Machine-learning estimates, not calculations

With surrogate r2SCAN, we obtain for Ru on interstitial sites [0] in Al2O3 [C2/m] (θ-phase) a hopping barrier for long-range diffusion of 0.66 eV.

Calculations on S(C) diffusing via V(C), q = -2 in 4H-SiC with surrogate r2SCAN yield a migration barrier of 3.78 eV.